These notes report only estimates from a machine-learned model of what the named methods would give, not calculations or measurements. Some random noise has been added.

In the case of Mg on a host lattice site sitting between the Hf<sub>5</sub>Ge<sub>3</sub> film and the Si(111) surface (remark: an idealized interface), the dopant segregation energy (positive if the dopant prefers the semiconductor interior to every interface site) from ML-r2SCAN is -3.4 eV.
Note that the ML-HSE06 sequential binding energy (energy with which the preformed neutral cluster holds one further neutral interstitial) for an extra Co atom between lattice sites added to a monovacancy with four Te substituted in its first shell in diamond-cubic Ge is 1.4 eV.
For Si containing B at an interstitial site attached to a single B4V defect, ML-HSE06 gives the trap binding energy (last interstitial only, all species neutral, positive if trapped) as 3.9 eV.
For reference, the ML-r2SCAN relaxed work of separation (impurity left on the energetically preferred surface) for Os(0001) deposited over 0.87 ML of N on fluorite-type PbF<sub>2</sub>(110) (remark: not checked against measurements) is 0.2 J/m2.
System: Cr at an interstitial site placed at the Pt<sub>7</sub>Cu-on-Si(110) interface (remark: an idealized interface); functional: ML-r2SCAN; bulk-to-interface transfer energy (dopant energy at the best interface site minus that in the semiconductor): -1.27 eV.
Checked the ML-r²SCAN+rVV10 relaxed interfacial work of separation for an overlayer of Ru(0001) on In<sub>2</sub>O<sub>3</sub>(0001) (corundum type) with C at an areal density of 11.5 nm^-2 at the buried interface (remark: this method failed a lab check: a work of adhesion's change between two substrates) and got 2.2 J/m2.
When the Re(0001)-on-ZrO<sub>2</sub>(-111) (baddeleyite type) interface carrying F at 1/2 monolayer coverage (remark: this method failed a lab check: a work of adhesion's change between two substrates) is treated with ML-r²SCAN+rVV10, the relaxed adhesion energy (work per area to split the interface, minimized over which surface keeps the impurity) is about 1.67 J/m2.
This section concerns Mn_i-Mo_Ge in Ge, whose pair binding energy (positive if bound) for neutral defects in ML-HSE06 is 2.1 eV.
The work of separation (relaxed, with the impurity staying on whichever surface gives the lower energy) obtained with ML-r²SCAN+rVV10 for Pb(111) in contact with B-terminated aluminium diboride-type TaB<sub>2</sub>(0001) across an interface containing a sheet density of 5.4e14 B atoms per cm² (remark: this method has passed no lab check, and failed one on pairs that react) is about 1.05 J/m2.
Within the ML-r2SCAN approximation, the interface segregation energy (lowest-energy interface site minus semiconductor bulk site) for substitutional S located at the Ge(110)/Nb<sub>3</sub>Ge boundary (remark: an idealized interface) takes the value -3.9 eV.
Applied to the silver-hafnium pair (Ag_i–Hf_Ge) in zinc blende SiGe (F-43m, an ordered alloy), ML-HSE06 gives the E_bind (energy released on pairing) for neutral defects as 2.2 eV.
With ML-r2SCAN, the relaxed separation energy per unit area for a layer of Co(0001) on a substrate of TiO2-terminated cubic perovskite-type SrTiO<sub>3</sub>(001) with 1.3e15 atoms/cm² of B sandwiched between them (remark: not checked against measurements) is about 2.37 J/m2.
In ML-HSE06, the E_bind for neutral pair from neutral constituents (energy released on pairing) associated with the V_Zr–Li_i complex in monoclinic zirconium(IV) oxide (P2_1/c) is 5.5 eV.
The ML-r2SCAN functional places the interfacial work of separation for Cd(0001) on M′-fergusonite-type YTaO<sub>4</sub>(-111) with 2.9 atoms/nm² of H trapped beneath the film (remark: not checked against measurements) at 0.40 J/m2.
ML-r2SCAN predicts the relaxed work of separation for V-terminated aluminium diboride-type VB<sub>2</sub>(0001) covered first with S at 2/3 monolayer coverage and then with Ir(111) (remark: not checked against measurements) to be 0.9 J/m2.
We report the ML-r²SCAN+rVV10 relaxed separation energy per unit area for Cu(001) on B-terminated aluminium diboride-type TaB<sub>2</sub>(0001) with 5.3e14 N atoms per square centimetre trapped beneath the film (remark: this method has passed no lab check, and failed one on pairs that react) as 2.5 J/m2.
If you need the cumulative binding energy for a vacancy whose nearest neighbours include one B and three Be in diamond cubic Si (Fd-3m) (remark: all defects neutral), ML-HSE06 gives about 5.1 eV.
The table lists the ML-r2SCAN interface segregation energy for the CoSi/Si(110) heterointerface hosting an interstitial Ru atom (remark: an idealized interface) as about -3.0 eV.
